* Cu2PtRhAu12 (Pm-3, No. 200): ML-r²SCAN absorptive part of the interband relative permittivity at 1 eV 28.3
* Mg2Ru3Al2 (C2/m, No. 12): ML-r²SCAN absorptive part of the interband relative permittivity at 1 eV 29.7
* Hf3CoAl3Si2 (P-62m): ML-r²SCAN absorptive part of the interband relative permittivity at 1 eV 27.2
* La3YFe4Cu (P-4): ML-r²SCAN absorptive part of the interband relative permittivity at 1 eV 42.3
* LaSr9Ag2 (I41/amd, No. 141): ML-r²SCAN absorptive part of the interband relative permittivity at 1 eV 30.6
* CYCu2 (C2/m): ML-r²SCAN absorptive part of the interband relative permittivity at 1 eV 23.2
* Pd4Ru12Pt3Rh8 (I4/mmm): ML-r²SCAN absorptive part of the interband relative permittivity at 1 eV 93
* Y4Mg3Zr5In6Ag2 (R-3m, No. 166): ML-r²SCAN absorptive part of the interband relative permittivity at 1 eV 35.3